At the ML-r2SCAN meta-GGA level, La2Ag (space group Pnma, No. 62) shows an ε2^inter(1.5 eV) of 29.3.

At the ML-r2SCAN meta-GGA level, CaO3Al3 (space group P2_1/m, No. 11) shows an ε2^inter(1.5 eV) of 4.11.

At the ML-r2SCAN meta-GGA level, LaCu3Sn2 (space group P6/mmm, No. 191) shows an ε2^inter(1.5 eV) of 25.2.

At the ML-r2SCAN meta-GGA level, Pd7SnS2 (space group I4/mmm, No. 139) shows an ε2^inter(1.5 eV) of 23.8.

According to ML-r2SCAN meta-GGA, YRhZnIn (space group F-43m, No. 216) has an ε2^inter(1.5 eV) of 16.9.

At the ML-r2SCAN meta-GGA level, Ag2Ru2O7 (space group Imma) shows an ε2^inter(1.5 eV) of 13.8.

At the ML-r2SCAN+rVV10 level, ZrSnBi (space group Cmcm, No. 63) shows an ε2^inter(1.5 eV) of 24.6.

According to ML-r2SCAN meta-GGA, SrZr4Zn5 (space group P4/mmm, No. 123) has an ε2^inter(1.5 eV) of 25.3.

According to ML-r2SCAN meta-GGA, Hf4AgSn (space group P4/nmm) has an ε2^inter(1.5 eV) of 24.8.

According to ML-r2SCAN meta-GGA, AlVCu2Si2 (space group P-3m1, No. 164) has an ε2^inter(1.5 eV) of 25.9.

According to ML-r2SCAN meta-GGA, Ta2RhPd6 (space group C2/m, No. 12) has an ε2^inter(1.5 eV) of 32.7.

According to ML-r2SCAN meta-GGA, Pr7Mg (space group I4/mmm, No. 139) has an ε2^inter(1.5 eV) of 30.7.

According to ML-r2SCAN meta-GGA, Mg3Ga2W2 (space group Immm, No. 71) has an ε2^inter(1.5 eV) of 22.7.

According to ML-r2SCAN meta-GGA, Ac4Ge2SeS (space group P2/m, No. 10) has an ε2^inter(1.5 eV) of 9.1.

At the ML-r2SCAN meta-GGA level, Sc4TaC5 (space group I4/m, No. 87) shows an ε2^inter(1.5 eV) of 14.4.

At the ML-r2SCAN+rVV10 level, Sn3FeTe2 (space group Immm, No. 71) shows an ε2^inter(1.5 eV) of 35.2.